Surrogate-model predictions

ML-estimated r2SCAN+rVV10 gives a hexagonal Hf<sub>5</sub>Al<sub>3</sub>N (0001)/tetragonal Ag<sub>2</sub>BaGeS<sub>4</sub> (100) junction (remark: this method failed a lab check: work of separation) a work of separation of 2.18 J/m².
ML-estimated r2SCAN+rVV10 predicts that a FeB-type ZrGe (001)/monoclinic Ta<sub>2</sub>O<sub>5</sub> (110) junction (remark: this method failed a lab check: work of separation) has a work of separation of 1.2 J/m².
ML-estimated r2SCAN+rVV10 gives a cubic SrHg (100)/orthorhombic La<sub>3</sub>TaO<sub>7</sub> (001) junction (remark: this method failed a lab check: work of separation) a work of separation of 0.88 J/m².
ML-estimated r2SCAN+rVV10 gives Fm-3m Pt(111) on Immm CsS(010) (remark: this method failed a lab check: work of separation) a work of separation of 1.4 J/m².
ML-estimated r2SCAN+rVV10 gives a cubic LaZn (100)/cubic BP (110) junction (remark: this method failed a lab check: work of separation) a work of separation of 2.39 J/m².
ML-estimated r2SCAN+rVV10 gives the matlockite-structured LaOBr (001)–Ti (0001) interface (remark: this method failed a lab check: a work of adhesion's change between two substrates) a work of separation of 0.76 J/m².
ML-estimated r2SCAN+rVV10 gives a WC-type ZrTe (10-11)/cubic PtSn<sub>2</sub> (110) junction a work of separation of 1.85 J/m².
ML-estimated r2SCAN+rVV10 gives a tetragonal LaOF (001)/cubic CdS (110) junction a work of separation of 0.75 J/m².
ML-estimated r2SCAN+rVV10 predicts that P-6m2 MoC(10-11) on Pm-3m Ti3AlC(100) has a work of separation of 4.02 J/m².
ML-estimated r2SCAN+rVV10 predicts that I41/amd Sn(100) on F-43m AlSb(111)B (remark: this method failed a lab check: work of separation) has a work of separation of 0.95 J/m².
ML-estimated r2SCAN+rVV10 predicts that a fluorite-type NiSi<sub>2</sub> (111)/orthorhombic Ca<sub>2</sub>SnO<sub>4</sub> (010) junction (remark: this method failed a lab check: work of separation) has a work of separation of 2.13 J/m².
ML-estimated r2SCAN+rVV10 predicts that Pm-3m Ca3SnO(110) on F-43m ZnS(110) has a work of separation of 0.88 J/m².
ML-estimated r2SCAN+rVV10 predicts that a tetragonal RuIn<sub>3</sub> (001)/cubic YN (100) junction has a work of separation of 1.1 J/m².
ML-estimated r2SCAN+rVV10 gives a hexagonal Re (0001)/cubic TiIr<sub>3</sub> (111) junction a work of separation of 6.37 J/m².
ML-estimated r2SCAN+rVV10 predicts that the B-terminated aluminium diboride-structured VB<sub>2</sub> (0001)–Cd (0001) interface (remark: this method has passed no lab check, and failed one on pairs that react) has a work of separation of 1.59 J/m².
ML-estimated r2SCAN+rVV10 predicts that a cubic LuPd (111)/cubic Ni<sub>3</sub>Ge (100) junction has a work of separation of 3.85 J/m².
ML-estimated r2SCAN+rVV10 gives a trigonal Ag<sub>2</sub>F (10-10)/tetragonal Fe<sub>2</sub>B (101) junction a work of separation of 1.89 J/m².
ML-estimated r2SCAN+rVV10 gives P42/mnm TaO2(100) on I41/a CaZnF4(112) (remark: this method failed a lab check: work of separation) a work of separation of 1.42 J/m².
ML-estimated r2SCAN+rVV10 predicts that the MnP-structured PtSi (210)–Sb (0001) interface (remark: this method has passed no lab check, and failed one on pairs that react) has a work of separation of 0.84 J/m².
ML-estimated r2SCAN+rVV10 gives a tetragonal CoPt (101)/rhombohedral In<sub>6</sub>WO<sub>12</sub> (0001) junction (remark: this method failed a lab check: work of separation) a work of separation of 1.22 J/m².
ML-estimated r2SCAN+rVV10 gives a tetragonal NbAs (103)/rhombohedral Sr<sub>2</sub>NBr (0001) junction (remark: this method failed a lab check: work of separation) a work of separation of 0.39 J/m².
ML-estimated r2SCAN+rVV10 gives a Td-WTe<sub>2</sub> (001)/cubic NiMnSb (100) junction a work of separation of 1.07 J/m².
ML-estimated r2SCAN+rVV10 predicts that a C49 ZrSi<sub>2</sub> (021)/tetragonal PdHg (110) junction has a work of separation of 2.31 J/m².
ML-estimated r2SCAN+rVV10 gives a cubic BAs (111)B/tetragonal CdAs<sub>2</sub> (110) junction a work of separation of 0.81 J/m².
ML-estimated r2SCAN+rVV10 predicts that an orthorhombic Ba<sub>2</sub>PdF<sub>6</sub> (100)/tetragonal Ba<sub>2</sub>CaWO<sub>6</sub> (110) junction has a work of separation of 1.34 J/m².
ML-estimated r2SCAN+rVV10 predicts that a monoclinic TiO (20-1)/tetragonal Ni<sub>3</sub>P (110) junction has a work of separation of 3.05 J/m².
ML-estimated r2SCAN+rVV10 predicts that Pm-3m LaCd(100) on F-43m SiC(100) (remark: this method failed a lab check: work of separation) has a work of separation of 4.31 J/m².
ML-estimated r2SCAN+rVV10 gives a rhombohedral Ca<sub>2</sub>PI (0001)/cubic MnO (100) junction a work of separation of 0.26 J/m².
ML-estimated r2SCAN+rVV10 gives Pca21 ZrO2(100) on Fm-3m PbSe(110) a work of separation of 0.55 J/m².
ML-estimated r2SCAN+rVV10 predicts that an orthorhombic Ni<sub>2</sub>Ge (101)/cubic LaMg (110) junction has a work of separation of 2.97 J/m².
ML-estimated r2SCAN+rVV10 gives an orthorhombic SrNbO<sub>3</sub> (010)/α-Pt<sub>2</sub>Si (112) junction a work of separation of 2.52 J/m².
ML-estimated r2SCAN+rVV10 gives Pm-3m Sc3InN(110) on Fm-3m Cu(111) a work of separation of 2.33 J/m².